Neural-network predictions for known or invented materials:

At the ML-HSE06+D3 level, InSiSe3 in R-3 shows an estimated electronic band gap of 1.71 eV.